compound	theory	remark	work of separation [J m-2]
film of NaHoS₂(0001) on BaSrTi₂O₆(110) [perovskite (100)]	ML-r2SCAN+rVV10	this method failed a lab check	0.93
film of V₃Si(100) on cubic LaAlO₃(100)	ML-r2SCAN+rVV10	this method failed a lab check	2.59
Pm-3m HoRh(110) on F-43m GaAs(110)	ML-r2SCAN+rVV10	this method failed a lab check	2.07
Im-3m W(100) on P212121 Ag2GeO3(001)	ML-r2SCAN+rVV10	this method failed a lab check	3.98
film of TiN(100) on SrZrN₂(10-14)	ML-r2SCAN+rVV10	this method failed a lab check	1.15
film of CoSi₂(110) on LiTaO₃(11-20)	ML-r2SCAN+rVV10	this method failed a lab check	1.54
film of CaCrO₄(101) on Si(111)	ML-r2SCAN+rVV10	this method failed a lab check	1.48
Im-3m Nb(110) on P42/mnm RuO2(101)	ML-r2SCAN+rVV10	this method failed a lab check	5.24